Estimates, from a fitted model

For each compound: ML-estimated static dielectric constant; ML-estimated formation enthalpy per atom [eV/atom]; ML-estimated compression modulus [GPa]; ML-estimated Debye temperature θ_D [kelvins]; ML-estimated room-temperature thermal conductivity [W m⁻¹ K⁻¹]
NaGaP4S12, 7.1 -0.51 18 225 1.60
Ca2NbIrO6, 21.1 -2.65 180 462 3.12
GaCo2O5, 12.5 -1.47 160 492 7.0
CaNd0.2Sm0.8GaO4, 17.7 -3.17 130 454 2.88
Pr2ZnO4, 23.9 -3.15 130 386 2.78
H8Ti0.8Sn0.2O6, 8.9 -1.39 30 429 1.55
ScNbFe2O6, 21.3 -2.60 160 492 3.02
ErTiNbO6, 25.5 -3.36 160 481 2.16
O10PrRh3Sr4, 16.0 -2.36 130 370 1.74
DySbO4 (P2/c, monoclinic), 13.1 -2.70 160 417 5.0
Sr2V3N9, 13.0 -0.73 90 426 6.4
stannic chloride (P21/c, monoclinic), 4.47 -1.08 7.6 131 1.15
Mg0.67Ba0.33V2O6 (C2/m, monoclinic), 10.9 -2.61 65 408 2.73
LuHfTaO6, 21.6 -3.58 170 420 2.86
copper(II) tantalate, 28.4 -2.59 200 435 4.89
SmTiAsO6, 19.9 -2.82 140 490 3.54
TbYO3, 18.0 -3.89 150 446 3.12
RbYNb2O7, 51 -3.07 80 393 1.25
Ba3CaTiSi2O10, 14.5 -3.37 90 414 1.66
EuH18I3O9, 5.7 -1.10 17 216 1.67
Ba2Zn10Ge2As6O25, 10.2 -1.86 70 333 1.37
Na0.95Ag1.05MoO4, 8.1 -1.67 61 262 1.19
Y2MnBeO6, 16.6 -3.18 180 573 3.23
BaSb4Cl22, 5.0 -1.04 9 139 0.79
TbFePtO5, 15.7 -2.04 170 397 4.15
I2O7 (C2/c, monoclinic), 7.5 -0.15 29 271 5.6
K3DySe3O12, 7.6 -1.73 33 274 1.31
NdYS3, 19.0 -2.37 79 304 1.55
Ce2BaTiO6, 41.7 -3.61 110 373 1.81
Ba5NbSb3O15, 19.5 -2.66 100 373 1.58
Cd2Si, 22.8 0.02 63 273 7.4
Ba2NdTaO6, 38.9 -3.42 140 355 1.98